Estimates from a network trained on simulations.

formula & space group & method & remark & result \\
\hline
LuInS$_{3}$ & C2/c & ML-r²SCAN & - & static permittivity 12.7 \\
HfSi(210) (Pnma)/CaCN$_{2}$(01-12) (R-3m) stack & - & ML-r2SCAN+rVV10 with HSE06 band edges & this method failed a lab check & electron barrier 2.22 eV \\
Na$_{6}$HgSe$_{4}$ & P6$_{3}$mc & ML-r2SCAN and r2SCAN+rVV10 & - & electronic permittivity 4.47 \\
TaON(100) (P2$_{1}$/c)/Sb(0001) (R-3m) interface & - & ML-r2SCAN+rVV10 & this method failed a lab check & work of separation 0.40 J/m² \\